Learned estimates of DFT results for real and hypothetical materials.

Calculations on a substitutional In impurity at the Cd site in ZnCd3Se4 in P-43m, No. 215 with ML-DFT-HSE06 (remark: further charges may be stable) yield a (+/0) CTL above the VBM of 1.70 eV.
Calculations on Bi20Al3Sb9 in P63/mcm, No. 193 with ML-r2SCAN+rVV10 yield a plasma energy ħω_p of 1.76 eV.
With ML-DFT-r2SCAN, we obtain for Ni3Y deposited on a-HfO2 (remark: a learned potential made the glass) a W_sep (unrelaxed) of 2.96 J/m2.
With ML-DFT-r2SCAN, we obtain for AlRh3U2 in R-3m, No. 166 a bulk modulus K of 157 GPa.
With ML-DFT-r2SCAN, we obtain for Sn2Au2CaBa in P-3m1, No. 164 a bulk resistivity at room temperature of 38.5 uOhm cm.
Calculations on the (110) surface plane of Bi12SnIr4 in Im-3, No. 204 with ML-r2SCAN+rVV10 yield a vacuum work function of 4.23 eV.
With ML-DFT-r2SCAN, we obtain for the (20-1) surface of LiNb6Cu7 in C2/m an Ead of F using r²SCAN of -2.19 eV.
Calculations on Mn3Rh4La2Sb in P-4m2, No. 115 with ML-DFT-r2SCAN yield a ΔEf of -0.65 eV/atom.
With ML-DFT-r2SCAN, we obtain for amorphous SiO2/HfO2 with an oxide layer of 50% W and 50% Yb (remark: a learned potential made the glass; this method failed a lab check; the HfO2 is largely crystalline) a Vth shift of -0.102 V.
Calculations on AuZn4Ba in Pmma, No. 51 with ML-DFT-HSE06 yield a predicted Eg of 0.00 eV.
Calculations on the tetragonal WSi2(110)/monoclinic Sc2Si2O7(010) interface, fit 2 with ML-r2SCAN+rVV10 (remark: this method failed a lab check) yield a separation work of 1.16 J/m2.
With ML-DFT-r2SCAN, we obtain for Ta3Ru deposited on a-ZrO2, with 2 O/nm² at the interface (remark: a learned potential made the glass; this method failed a lab check) a gate electrode EWF of 3.92 eV.
With ML-r2SCAN and PBEsol+U, we obtain for HfMnSr2S5 in Cmc21, No. 36 a static dielectric constant κ of 22.5.
Calculations on the H interstitial in Al2SrS4 in Fddd, No. 70 (at the defect's most favorable μ limit) with ML-r2SCAN with HSE06 band edges (remark: further charges may be stable) yield a formation energy ΔEf with the Fermi level at the center of the bandgap of 1.91 eV.
Calculations on amorphous Si55La26Y19 oxynitride with 19% N with ML-DFT-r2SCAN (remark: a learned potential made the glass) yield an E_form of -2.94 eV/atom.
With ML-DFT-r2SCAN, we obtain for the (101) surface plane of RbSbO5H4 in P-1, No. 2 a specific surface energy of 0.26 J/m2.
Calculations on SnGa2CdP4 in I-4, No. 82 with ML-DFT-r2SCAN yield an electron effective mass of 0.112 mₑ.
Calculations on Ti in an hcp Co matrix (T = 400 K) with ML-DFT-r2SCAN yield a free energy of grain boundary segregation of -0.34 eV.
With ML-DFT-r2SCAN, we obtain for NbTiV2P4 in Amm2 a rigidity modulus of 108 GPa.
With ML-HSE06 + SOC, we obtain for the In0.5Ga0.5As0.375P0.625–In0.0625Ga0.9375As0.875Sb0.125 heterointerface (substrate: GaAs(001)) (remark: this method failed a lab check) a ΔEv (In0.5Ga0.5As0.375P0.625 relative to In0.0625Ga0.9375As0.875Sb0.125) of -0.43 eV.
With ML-r2SCAN+rVV10, we obtain for amorphous Se-Sb-As-S (24 at.% Sb, 20 at.% As and 6 at.% S, balance Se) (remark: a learned potential made the glass) a Young's modulus E of 17.9 GPa.
With ML-r2SCAN and HSE06, we obtain for Ni3La2KIO14 in Cm, No. 8 a static dielectric constant κ of 11.9.
With ML-DFT-HSE06, we obtain for GeW2O7 in C2/c, No. 15 a predicted Eg of 0.90 eV.
With ML-DFT-r2SCAN, we obtain for YYb3Na8F20 in R3m, No. 160 an electron effective mass of 48 mₑ.
Calculations on amorphous tin gallium indium zirconium oxide (Ga/(Sn+Ga+In+Zr) = 0.31, In/(Sn+Ga+In+Zr) = 0.14, Zr/(Sn+Ga+In+Zr) = 0.06) with ML-r2SCAN+rVV10 (remark: a learned potential made the glass) yield a mass density ρm of 6.24 g/cm³.
With ML-DFT-r2SCAN, we obtain for Mo4C5 in C2/m, No. 12 a rigidity modulus of 211 GPa.
Calculations on a Ca/ZnS(110) stack with ML-DFT-r2SCAN yield an interfacial energy of -4.90 J/m2.
With ML-r2SCAN+rVV10 with HSE06 band edges, we obtain for Sb(0001) on LaOCl(001) (matlockite structure) an Ec − EF at the interface of 2.00 eV.
With ML-DFT-r2SCAN, we obtain for an ErSi/InAlP2(110) stack an interfacial energy of -0.33 J/m2.
Calculations on a film of hexagonal BaAgP(10-10) on trigonal Te(10-10) with ML-r2SCAN+rVV10 with HSE06 band edges yield a ΔEv (BaAgP relative to Te) of 0.26 eV.
With ML-r2SCAN+rVV10 with HSE06 band edges, we obtain for a film of Re(0001) on Zr-terminated CaZrO3(010) an Ec − EF at the interface of 2.17 eV.
With ML-DFT-r2SCAN, we obtain for Fe/Er site exchange in FeErN2 in Amm2, No. 38 (charge: 0) a ΔE for site exchange of a nearby atom pair of 3.80 eV.